Bi8C3TeS4 (R-3m)
functional: ML-r²SCAN+rVV10
reflectivity at the dip: 44 %

BeZrO3 (R3m)
functional: ML-PBE0
ρ: 4.6 g cm⁻³

Y6Mg4Mn5O23 (R3)
functional: ML-r²SCAN+U
longitudinal wave velocity: 7.6 km s⁻¹

VPdIrPt (Pmmm)
functional: ML-r2SCAN meta-GGA
real part of the dielectric function at 633 nm: -3